Surrogate-model predictions

We ran estimated r2SCAN+rVV10 on a Pt₂Ge₃(100)/BAs(110) junction (remark: this method failed a lab check: work of separation) and found that its work of separation is 1.81 J/m².

When W(110) on TiSi2(111) (C54 structure) is calculated with estimated r2SCAN+rVV10 (remark: this method has passed no lab check, and failed one on pairs that react), the work of separation is 4.09 J/m².

When Cmcm ScSi(001) on Fm-3m Cu(100) is calculated with estimated r2SCAN+rVV10, the work of separation is 2.75 J/m².

When a Sm₂O₂Te(101)/OsAl₂(001) junction is calculated with estimated r2SCAN+rVV10, the work of separation is 1.42 J/m².

We ran estimated r2SCAN+rVV10 on Au(111) on Ga2O3(0001) (corundum structure) (remark: this method failed a lab check: a work of adhesion's change between two substrates) and found that its work of separation is 0.84 J/m².

We ran estimated r2SCAN+rVV10 on a HoRh(111)/Pm(0001) junction and found that its work of separation is 2.93 J/m².

We ran estimated r2SCAN+rVV10 on Pm-3m ThRh3(110) on Fm-3m VN(100) and found that its work of separation is 3.02 J/m².

When a bcc W(111)/LaNi₂(111) junction is calculated with estimated r2SCAN+rVV10, the work of separation is 3.34 J/m².

We ran estimated r2SCAN+rVV10 on a MoC(10-10)/K₂MgH₄(001) junction (remark: this method failed a lab check: work of separation) and found that its work of separation is 0.67 J/m².

When P21/m Ta2Se3(10-1) on P21/c HfO2(10-1) is calculated with estimated r2SCAN+rVV10 (remark: this method failed a lab check: work of separation), the work of separation is 0.64 J/m².

When a CdSnAs₂(101)/InGaO₃(10-10) junction is calculated with estimated r2SCAN+rVV10, the work of separation is 0.54 J/m².

We ran estimated r2SCAN+rVV10 on an OsP₂(101)/SnF₄(001) junction and found that its work of separation is 0.61 J/m².

We ran estimated r2SCAN+rVV10 on a Pt₂Si(100)/CsPbCl₃(100) junction (remark: this method failed a lab check: work of separation) and found that its work of separation is 0.67 J/m².

We ran estimated r2SCAN+rVV10 on a Zr₅Si₃(0001)/rhombohedral Al₂O₃(0001) junction (remark: this method failed a lab check: work of separation) and found that its work of separation is 2.64 J/m².

We ran estimated r2SCAN+rVV10 on Imm2 Cu2SnTe3(010) on Ia-3 Dy2O3(110) (remark: this method failed a lab check: work of separation) and found that its work of separation is 0.48 J/m².

We ran estimated r2SCAN+rVV10 on a TbHg(100)/FeAl₆(111) junction and found that its work of separation is 2.69 J/m².

When a Cu(100)/TaAs(103) junction is calculated with estimated r2SCAN+rVV10, the work of separation is 2.42 J/m².

We ran estimated r2SCAN+rVV10 on a Ti₃SiC₂(0001)/AuZn(110) junction and found that its work of separation is 3.86 J/m².

When a Cu₃Al(001)/LiZn(111) junction is calculated with estimated r2SCAN+rVV10, the work of separation is 1.84 J/m².

When Cmcm VB(010) on P-3m1 Ti2O(10-10) is calculated with estimated r2SCAN+rVV10, the work of separation is 5.29 J/m².

We ran estimated r2SCAN+rVV10 on a FeAl₃Si₂(001)/AuI(001) junction (remark: this method failed a lab check: work of separation) and found that its work of separation is 0.56 J/m².

When a BiOCl(001)/ThSe₂(100) junction is calculated with estimated r2SCAN+rVV10, the work of separation is 0.31 J/m².

When an Al(111)/KLaTe₂(0001) junction is calculated with estimated r2SCAN+rVV10 (remark: this method failed a lab check: work of separation), the work of separation is 0.21 J/m².

We ran estimated r2SCAN+rVV10 on Pm-3m HfRu(100) on P-3m1 BaMg2Bi2(0001) (remark: this method failed a lab check: work of separation) and found that its work of separation is 2.42 J/m².